Estimates, from a fitted model

# ML-estimated highest phonon frequency [cm⁻¹]; ML-estimated bulk modulus K [GPa]; ML-estimated Debye characteristic temperature [K]; ML-estimated rigidity modulus [GPa]
Li1 Ti1: 348 40.5 350 18.2
ZrC0.44S0.56: 529 179 560 107
Au1 Ga1 Nb6 (Pm-3): 258 191 330 79
Li2 Ni2 O16 Sr4 W3: 894 126 410 63
CeRb0.33F0.67BiS2: 333 52 210 27.2
H2 S3 Si2: 2151 11.0 240 7.9
chalcopyrite magnesium germanium arsenide: 314 63 300 27.4
Co7 Eu1 O12 (C2/m): 690 215 540 90
Na3Gd2Sb3Te9: 184 29.8 170 14.9
MgCd2O4 (I41/amd): 633 129 380 44.8
Ca1 Fe3 O8 Ta1: 774 173 500 78
Ga1 La1 Sb2: 185 65 240 32.0
Au1 Cl6 Cs2 Li1: 364 15.8 150 7.9
Ni3Te0.04Se1.96: 267 107 330 44.8
Cl12 N1 Nb1 P2: 834 8.2 160 5.1
CaOs0.34Pt0.66O3 (Cmcm): 725 155 370 61